Rough figures, taken from calculations and perturbed at random

## β-Ga2O3, S on O's site next to interstitial Li
approximate HSE06 results
binding energy for all-neutral constituents: 0.16 eV

## zinc-blende InP [F-43m], O on P's site next to interstitial H
approximate HSE06 results
remark: O_P–H_i(0) has rearranged away from the named sites
E_B (neutral): 1.22 eV

## c-Si, chlorine atom at an interstitial site beside antimony in place of one silicon atom
approximate HSE06 results
E_B (neutral): 0.37 eV

## 4H-SiC [P63mc], complex of O in place of one C atom and substitutional P on the C sublattice
approximate HSE06 results
association energy for O_C(0) + P_C(+1) → O_C–P_C(+1): 1.04 eV

## wurtzite ZnO, complex of Ga at a site normally held by Zn and the V_O defect at nearest-neighbour separation
approximate HSE06 results
binding energy (Fermi level at mid-gap): -1.09 eV

## In0.5Ga0.5As, with In and Ga in alternate (001) planes (the real alloy is mostly random), nearest-neighbour configuration of a single Sn atom replacing In and the Te-on-As substitution
approximate HSE06 results
neutral-state association energy: -0.44 eV

## monoclinic ZrO2 [P21/c], Ga on Zr's site next to La on Zr's site
approximate HSE06 results
remark: the host may rearrange around Ga_Zr–La_Zr(0)
defect-pair binding energy for Ga_Zr(0) + La_Zr(0) → Ga_Zr–La_Zr(0): 2.32 eV

## zircon, ZrSiO4, interstitial H atom and the P_Si substitutional defect on neighbouring sites
approximate HSE06 results
binding energy of the complex formed via P_Si(+1) + H_i(-1) → P_Si–H_i(0): 0.5 eV

## alpha-Al2O3, one Mg atom in place of a host Al atom next to one Ge atom in place of a host Al atom
approximate HSE06 results
binding energy (positive if they attract) (Ge_Al(+1) + Mg_Al(0) → Ge_Al–Mg_Al(+1)): -0.03 eV

## bixbyite In2O3, Sn_In-Ti_In pair
approximate HSE06 results
binding energy (positive if they attract) (Sn_In(+1) + Ti_In(+1) → Sn_In–Ti_In(+2)): -0.19 eV

## fluorite CaF2, vacant Ca site and a single O atom replacing F side by side
approximate HSE06 results
remark: the host may rearrange around O_F–v_Ca(-1); O_F–v_Ca can rearrange into a lower defect; the host may rearrange around v_Ca(0)
charge-neutral pair binding energy: 0.97 eV

## monoclinic HfO2 [P21/c], nearest-neighbour configuration of a single Nb atom replacing Hf and H at an interstitial site
approximate HSE06 results
fixed-charge binding energy for Nb_Hf(0) + H_i(+1) → Nb_Hf–H_i(+1): 0.12 eV